| formula | space group | theory | remark | estimated band gap [eV] |
|---|---|---|---|---|
| PbNiTeO₆ | P-31c, #163 | ML-r2SCAN+U+rVV10 | - | 0.52 |
| Pt₂MgAl | Pmmn, #59 | ML-DFT (r2SCAN) | - | 0.00 |
| Ba₃MgW₂O₉ | C2, #5 | ML-r2SCAN+U | - | 1.06 |
| Sr₁₀Ca₂AlBiSe₁₅ | P1, #1 | ML-r2SCAN+rVV10 | - | 2.49 |
| K2TeSe4 | C2/m | ML-r2SCAN+rVV10 | - | 1.05 |
| KLi₃In₄Te₈ | P-4, #81 | ML-DFT (r2SCAN) | - | 1.79 |
| NdBeSiBN₄ | P31c, #159 | ML-DFT (r2SCAN) | 4f levels left out | 2.44 |
| RhV₂Ba₆ | C2/m, #12 | ML-r2SCAN+rVV10 | - | 0.00 |
| TiAg₅Li | P2/m, #10 | ML-DFT (r2SCAN) | - | 0.00 |
| Ca₂Eu₃NiSe₂S₁₂ | P-1, #2 | ML-DFT (r2SCAN) | - | 0.00 |
| MoIr₂Os₃O₁₂ | Imm2, #44 | ML-DFT (r2SCAN) | - | 0.00 |
| MnFe3N4 | R3m | ML-DFT (r2SCAN) | - | 0.00 |
| PaPt₂In | P6₃/mmc, #194 | ML-DFT (r2SCAN) | - | 0.00 |
| C2PbLa2Ce3O12 | Amm2 | ML-DFT (r2SCAN) | - | 0.60 |
| La₂Pt₆Zn | P-3m1, #164 | ML-DFT (r2SCAN) | - | 0.00 |
| LiYO₂ | P2₁/c, #14 | ML-DFT (r2SCAN) | - | 4.79 |
| Mg₃ScO₄ | Cmmm, #65 | ML-DFT (r2SCAN) | - | 0.00 |
| Ba6Al2Si2Au9 | C2/m | ML-DFT (r2SCAN) | - | 0.00 |
| CsFe2I3 | Cmcm | ML-DFT (r2SCAN) | - | 1.01 |
| V₄CrIr₃O₁₅ | Cm, #8 | ML-DFT (r2SCAN) | - | 0.00 |
| BaCaSn₈Pd₂ | Fm-3m, #225 | ML-DFT (r2SCAN) | - | 0.00 |
| TiSiN₂O | Cmc2₁, #36 | ML-r2SCAN+rVV10 | - | 1.20 |
| SrCa2La4Mg6 | P4/nmm | ML-DFT (r2SCAN) | - | 0.00 |
| Sr₃ZrSe₅ | C2/c, #15 | ML-r2SCAN+rVV10 | - | 1.38 |